{"compound": "MgCd2Te2S(100) surface", "space_group": "Cmc21", "system": "from the bulk band edges", "method": "ML-r2SCAN+rVV10", "ionization energy [eV]": 5.94}
{"compound": "Cr2CN(010) surface", "space_group": "Imm2", "method": "ML-r²SCAN", "work function [eV]": 4.22}
{"compound": "Na3Mn2TaO6 (sodium manganese tantalum oxide)", "space_group": "Fddd", "system": "point defect V_{O} (q = 0), O-rich", "method": "ML-r2SCAN+U", "formation energy [eV]": 6.24}
{"compound": "La-Mn-In compound La2Mn2In", "space_group": "P41", "method": "ML-r²SCAN", "bulk modulus [GPa]": 46.1}
{"compound": "Sc2Ir5P2 (scandium iridium phosphide)", "space_group": "P4/mmm", "method": "ML-r²SCAN", "plasma frequency [eV]": 3.62}
{"compound": "BaNb4O6(001) [P4/mmm]/Mg2SiO4(100) [Pnma]", "method": "ML-r2SCAN+rVV10", "remark": "this method failed a lab check", "work of separation [J/m²]": 1.60}
{"compound": "V8Te2CS3", "space_group": "P4/mmm", "method": "ML-r²SCAN", "formation energy [eV per atom]": -0.71}
{"compound": "Y4Be3Fe2SiO12(110) surface", "space_group": "P42/mbc", "method": "ML-r²SCAN", "ionization energy [eV]": 2.97}
{"compound": "Al", "space_group": "Fm-3m", "system": "dilute Ba solute", "method": "ML-r²SCAN", "heat of solution from its element [eV]": 3.25}
{"compound": "amorphous Si58B23Y14Ti5 oxide", "method": "ML-r2SCAN+rVV10", "remark": "a learned potential made the glass", "formation energy [eV/atom]": -3.01}
{"compound": "AlTaO4(001) [Pbcn]/NaAlF4(010) [Cmcm] interface", "method": "ML-r2SCAN+rVV10 with HSE06 band edges", "valence offset (film less substrate) [eV]": 1.46}
{"compound": "Rb2MgBiWCl5O24", "space_group": "C2/c", "method": "ML-HSE", "predicted band gap [eV]": 4.94}
{"compound": "ML h-BN/Ag(111)", "method": "ML-r2SCAN+rVV10", "unrelaxed work of separation [J/m²]": 0.41}
{"compound": "Ba2SrCa6Ge3Sb3", "space_group": "P21/c", "method": "ML-HSE", "electronic permittivity": 10.7}
{"compound": "Th-Ni-Pd compound Th3NiPd2", "space_group": "Cmcm", "method": "ML-r²SCAN", "formation energy [eV per atom]": -0.61}
{"compound": "Zn2Se3O8(11-2) surface", "space_group": "C2/c", "system": "from the bulk band edges", "method": "ML-r²SCAN", "ionization energy [eV]": 7.13}
{"compound": "Tb2MgS4 (terbium magnesium sulfide)", "space_group": "I-42d", "method": "ML-LDA", "shear modulus [GPa]": 40.7}
{"compound": "chromium-selenium glass (54 at.% Cr and 46 at.% Se)", "method": "ML-r²SCAN", "remark": "a learned potential made the glass", "static dielectric constant": 14.1}
{"compound": "GaP0.375Sb0.625/In0.4375Al0.1875Ga0.375As0.875Sb0.125 interface, coherently strained to (001)-oriented InP", "method": "ML-HSE06 + spin-orbit coupling", "remark": "this method failed a lab check", "electron barrier from the first layer into the second [eV]": -0.49}
{"compound": "FeScTeO6", "space_group": "P42nm", "method": "ML-r²SCAN", "static dielectric constant": 16.6}
{"compound": "Li2Te(111) [Fm-3m]/InF3(01-12) [R-3c]", "method": "ML-r2SCAN+rVV10", "remark": "this method failed a lab check", "work of separation [J/m²]": 0.84}
{"compound": "Li2GeO3", "space_group": "Cmc21", "system": "point defect Sb_{Ge}, in the growth that favours it most", "method": "ML-r2SCAN with HSE06 band edges", "remark": "further charges may be stable", "formation energy with Fermi level in mid gap [eV]": 1.25}
{"compound": "glassy zirconium-tantalum-silicon (58 at.% Zr, 9 at.% Ta and 33 at.% Si)", "method": "ML-r²SCAN", "remark": "a learned potential made the glass; the modulus is about 15% above a fully relaxed glass's", "Young's modulus [GPa]": 133}
{"compound": "a-Hf0.7Ga0.3O1.85/SiGe", "method": "ML-r2SCAN with hybrid band edges", "remark": "a learned potential made the glass; this method failed a lab check", "electron barrier [eV]": 1.65}
{"compound": "Sn(OH)Br", "space_group": "Cmc21", "method": "ML-HSE06+D3", "predicted band gap [eV]": 3.27}
{"compound": "monolayer SnO on Pt3Sn(111)", "method": "ML-r2SCAN+rVV10", "unrelaxed work of separation [J/m²]": 1.92}
{"compound": "a-SiO2/a-HfO2 heterostructure with a ternary oxide interlayer of 75 cation% Nb and 25 cation% Zr", "method": "ML-r²SCAN", "remark": "a learned potential made the glass; this method failed a lab check; the HfO2 is largely crystalline", "threshold shift [V]": -0.163}
{"compound": "ordered In0.5Al0.5(010) surface", "space_group": "Imm2", "method": "ML-r²SCAN", "work function [eV]": 4.11}
{"compound": "Y16.4Si13.1La7.9O62.6 glass", "method": "an ML model of a learned potential", "density [g/cm³]": 4.63}
{"compound": "Tb2Ir3Ge", "space_group": "P63/mmc", "method": "ML-r²SCAN", "shear modulus [GPa]": 74}
{"compound": "Cs4Ge3I10", "space_group": "C2/c", "method": "ML-r2SCAN+rVV10", "formation energy [eV per atom]": -1.02}
{"compound": "Sr-Ca-Ga-Ag compound SrCaGa6Ag4", "space_group": "I213", "method": "ML-r²SCAN", "formation energy [eV per atom]": -0.25}